Estimated by a model fitted to DFT

{"formula": "cubic ZrMo2(111) on top of tetragonal NiF2(101)", "xc": "surrogate r2SCAN+rVV10", "remark": "this method failed a lab check: work of separation", "work of separation [J/m²]": 1.7}
{"formula": "cubic RuAl(100) on top of tetragonal ZnSnAs2(100)", "xc": "surrogate r2SCAN+rVV10", "remark": "this method failed a lab check: work of separation", "work of separation [J/m²]": 4.1}
{"formula": "Pm-3n Nb3Au(100) on P4/nmm Ba2OTe(001)", "xc": "surrogate r2SCAN+rVV10", "remark": "this method failed a lab check: work of separation", "work of separation [J/m²]": 1.4}
{"formula": "tetragonal PbTiO3(210) on top of cubic BeTe(110)", "xc": "surrogate r2SCAN+rVV10", "work of separation [J/m²]": 0.9}
{"formula": "hexagonal CdBr2(0001) on top of orthorhombic BaCu2Se2(101)", "xc": "surrogate r2SCAN+rVV10", "work of separation [J/m²]": 0.4}
{"formula": "cubic Co2FeSi(111) on top of monoclinic Ni3Sn4(001)", "xc": "surrogate r2SCAN+rVV10", "work of separation [J/m²]": 3.6}
{"formula": "P4/mcc NbTe4(100) on Fm-3m NaCl(110)", "xc": "surrogate r2SCAN+rVV10", "remark": "this method failed a lab check: work of separation", "work of separation [J/m²]": 0.2}
{"formula": "trigonal Sc2C(0001) on top of TiSi2(001) (Fddd)", "xc": "surrogate r2SCAN+rVV10", "work of separation [J/m²]": 3.1}